Estimates for ideal, clean interfaces

Task: estimate the surrogate r²SCAN+rVV10 result for the NaCl(110) (Fm-3m)/PbTi3O7(100) (P21/m) interface.
Answer: ideal work of separation (W_sep) 0.71 J/m2

Task: estimate the surrogate r²SCAN+rVV10 result for P63/mmc Zr2InN(0001) on Pm-3m NbO(100).
Answer: ideal work of separation (W_sep) 4 J/m2

Q: What does surrogate r²SCAN+rVV10 give for the ScGe(010) (Cmcm)/Ba3P4(110) (Fdd2) interface (remark: this method failed a lab check: work of separation)?
A: The ideal work of separation (W_sep) is 0.91 J/m2.

Q: What does surrogate r²SCAN+rVV10 give for the Na(110) (Im-3m)/Hf3Ge2(100) (P4/mbm) interface?
A: The ideal work of separation (W_sep) is 1.05 J/m2.